Properties predicted by machine learning (not calculations).

ML-r²SCAN run on Ta2Si3As (space group Cmcm) finished: ΔHf = -0.43 eV per atom
ML-r²SCAN run on Ti4SC3N2 (space group #150) finished: ΔHf = -1.16 eV per atom